Machine-learning estimates for materials that may not exist (not simulated directly)

With ML-r2SCAN, we obtain for KYb(SO₄)₂ (space group P2₁/c) an effective mass of a hole (m*h) of 18 m_0. With an ML model of the study of adsorption in HSE06 (starting from r2SCAN+rVV10's structures), we obtain for the (110) surface of UW2O9 (space group P-1) a HSE06 ΔE_ads(S) of 1.3 eV. With ML-r2SCAN+U, we obtain for PbV₂(P₂O₇)₂ (space group P1̄) a shear modulus μ of 47 GPa. Calculations on Pnma BaCu2Se2(101) on R-3 MgTiO3(0001) with ML-r2SCAN+rVV10 (remark: this method failed a lab check) yield a separation work of 0.9 J/m2. Calculations on the Cd₀.₈₁₂₅Hg₀.₁₈₇₅Se/AlSb₀.₈₁₂₅As₀.₁₈₇₅ heterojunction, pseudomorphic on CdS₀.₆₈₇₅Te₀.₃₁₂₅(001) with ML-HSE06 + spin-orbit coupling (remark: this method failed a lab check) yield a conduction band offset (AlAs₀.₁₈₇₅Sb₀.₈₁₂₅ relative to Hg₀.₁₈₇₅Cd₀.₈₁₂₅Se) of 1.3 eV. With ML-r2SCAN+rVV10, we obtain for bilayer Bi2S3 (remark: this method failed a lab check) an interfacial work of separation of 0.27 J/m2. Calculations on amorphous Te42Si33Mg25 oxide with ML-r2SCAN+rVV10 (remark: a learned potential made the glass) yield a density of 4.1 g/cm³. With ML-r2SCAN, we obtain for amorphous As61Sr39 oxide (remark: a learned potential made the glass) an estimated Eg including tail states of 3.4 eV.